# Neural-network predictions for known or invented materials

Within ML-r2SCAN+rVV10, Cd2ZnGeSe5 (R3c) is found to have an orientation-averaged linear expansion coefficient α(300 K) of 8 ppm/°C. Within ML-r2SCAN+U, W7Bi7O30 (Pm-3m) is found to have an orientation-averaged linear expansion coefficient α(300 K) of 7 ppm/°C. Within ML-r2SCAN+rVV10, Cd7Li3Ge7P21 (I-42d) is found to have an orientation-averaged linear expansion coefficient α(300 K) of 7 ppm/°C. Within ML-r²SCAN, ordered Sn0.5Ge0.5 (P213) is found to have an orientation-averaged linear expansion coefficient α(300 K) of 9 ppm/°C. BeCo3Si4 (R3m) was studied in ML-r²SCAN, where its orientation-averaged linear expansion coefficient α(300 K) equals 8 ppm/°C. Within ML-r2SCAN, quasi-harmonic to first order, CrZrB4 (Pbam) is found to have a direction-averaged linear expansion coefficient α_L(300 K) computed with the r2SCAN functional of 6 ppm/°C. Within ML-r2SCAN, quasi-harmonic to first order, Pt3Cu2Al10 (Im-3m) is found to have a direction-averaged linear expansion coefficient α_L(300 K) computed with the r2SCAN functional of 10 ppm/°C. Within ML-r2SCAN+rVV10, quasi-harmonic to first order, Na5Nd3Sm2O10 (P-1) is found to have a direction-averaged linear expansion coefficient α_L(300 K) computed with the r2SCAN functional of 12 ppm/°C. AlTiSc2C (P4/mmm) was studied in ML-r2SCAN, quasi-harmonic to first order, where its direction-averaged linear expansion coefficient α_L(300 K) computed with the r2SCAN functional equals 7 ppm/°C. Bi5InTi3 (P6/mmm) was studied in ML-r2SCAN+rVV10, where its orientation-averaged linear expansion coefficient α(300 K) equals 16 ppm/°C. MoSc6O12 (R-3) was studied in ML-r²SCAN, where its orientation-averaged linear expansion coefficient α(300 K) equals 8 ppm/°C. AgZnP4N4 (C2/c) was studied in ML-r²SCAN, where its orientation-averaged linear expansion coefficient α(300 K) equals 6 ppm/°C.